The (10-10) surface of Ta4AlOs3 (P63/mmc) was studied in ML-RPBE, where its E_ad of H using RPBE equals -0.76 eV.